Machine-learning estimates, not calculations

hafnium oxide HfO2 (Pca21, orthorhombic), vacancy-assisted diffusion of substitutional Y on Hf sites, polar orthorhombic, net charge -5 by ML-predicted r2SCAN → migration barrier 2.87 eV
SiC (P63mc, hexagonal), vacancy-assisted diffusion of substitutional Ni on Si sites, 4H, doubly negative by surrogate HSE06 → migration barrier 3.51 eV